A fitted model's guesses for known or invented materials (not simulated directly):

Calculations on a gallium oxide(01-11) slab [P3121, No. 152] with ML-r2SCAN meta-GGA yield an E_vac − E_VBM of 7.5 eV.

With ML-r2SCAN+D3, we obtain for a-In56Ge34Te10 (remark: a learned potential made the glass) an E_form of -0.3 eV/atom.

Calculations on amorphous Si72La15Zr13 oxynitride with 52% N with ML-r2SCAN+rVV10 (remark: a learned potential made the glass) yield an E_form of -2.1 eV/atom.

With ML-r2SCAN meta-GGA, we obtain for a Gd2Y6O11(0001) slab [P63/mmc, No. 194] an E_vac − E_VBM of 3.7 eV.

Calculations on Mo61La24Fe15 amorphous alloy with ML-r2SCAN meta-GGA (remark: a learned potential made the glass) yield a dens. of 8.3 g/cc.

Calculations on a Cu2LuSi(10-12) slab [P63/mmc, No. 194] with ML-r2SCAN meta-GGA yield a surface energy γ of 1.6 J/m^2.

Calculations on ZnInAlO4 [P2/m] with ML-r2SCAN meta-GGA yield a static dielectric constant ε0 of 11.

With ML-r2SCAN+rVV10 with HSE06 band edges, we obtain for P42/nmc HfO2(001) on R-3m NaInSe2(10-14) a valence band lineup (HfO2 measured from NaInSe2) of -2.8 eV.

With ML-r2SCAN meta-GGA, we obtain for a Zn3(HPO4)(SeO3)2·H2O(21-1) slab [P-1, No. 2] (from the bulk band edges) an E_vac − E_VBM of 7.4 eV.

Calculations on an AuSbS(001) slab [P21/c, No. 14] (from the bulk band edges) with ML-r2SCAN meta-GGA yield an E_vac − E_VBM of 5.0 eV.

Calculations on a neutral V_Ga center in Ga3ZnCo3 [Pnma, No. 62] (Ga-rich) with ML-r2SCAN meta-GGA yield an energy of formation of 1.7 eV.

With ML-r2SCAN meta-GGA, we obtain for HfO2 covered by largely disordered IrSc (remark: a learned potential made the glass; this method failed a lab check) an effective work function of 3.7 eV.

Calculations on TiBiSbO6 [P312, No. 149] with ML-r2SCAN meta-GGA (remark: without LO-TO splitting) yield a top zone-centre optical mode of 688 cm^-1.

With ML-r2SCAN+rVV10, we obtain for the (110) surface of AgInTe2 [I-42d] an E_vac − E_VBM of 5.4 eV.

Calculations on Ir5Zr [P4/mmm, No. 123] with ML-r2SCAN meta-GGA yield an electron-phonon resistivity at 300 K of 18 micro-ohm cm.

Calculations on a neutral V_S center in SrBa3NaSiS4 [C2/m, No. 12] (S-rich) with ML-r2SCAN meta-GGA yield an energy of formation of 5.0 eV.

Calculations on an Ir2Y7Se2(010) slab [Imm2, No. 44] with ML-r2SCAN meta-GGA yield a surface energy γ of 0.8 J/m^2.

Calculations on Ga3TlLa3BO12 [R32, No. 155] with ML-r2SCAN+rVV10 yield an electron band mass of 0.6 m_0.

Calculations on P6/mmm HfB2(0001) on Fm-3m Cu(111) with ML-r2SCAN+rVV10 (remark: this method failed a lab check) yield an ideal work of separation (W_sep) of 4.4 J/m^2.

With ML-r2SCAN+rVV10, we obtain for Cmc21 Cs2S3(010) on Fm-3m CaO(100) (remark: this method failed a lab check) an ideal work of separation (W_sep) of 0.3 J/m^2.

With ML-r2SCAN meta-GGA, we obtain for dilute-limit Sc incorporation in fcc gold a solution energy relative to the elemental solute of -2.5 eV.

Calculations on Cu2ZnSnS4 (100) (I-4) grown on NaHoS2 (10-14) (R-3m) with ML-r2SCAN+rVV10 with HSE06 band edges (remark: 4f levels left out) yield a valence band lineup (Cu2ZnSnS4 measured from NaHoS2) of 0.2 eV.

With ML-r2SCAN+rVV10, we obtain for a-ZnO–PbO–Ga2O3–MgO (46.9 mol% ZnO, 45.9 mol% PbO, 2 mol% Ga2O3, 5.1 mol% MgO) (remark: a learned potential made the glass) a dens. of 7.2 g/cc.

Calculations on Rb2Na4Ba6Sr3S12 [P-3m1] with ML-vdW-DF-cx yield an E_form of -1.9 eV/atom.